Properties predicted by machine learning for known or invented materials (not first-principles results)

Task: estimate the ML-r2SCAN+rVV10, quasi-harmonic to first order result for Be3Si in Pm-3m.
Answer: mean linear thermal expansion coefficient at 300 K from r2SCAN 19.1 10⁻⁶/K

Task: estimate the ML-r2SCAN, quasi-harmonic to first order result for ZnPt2O3 in I-4m2.
Answer: mean linear thermal expansion coefficient at 300 K from r2SCAN 3.6 10⁻⁶/K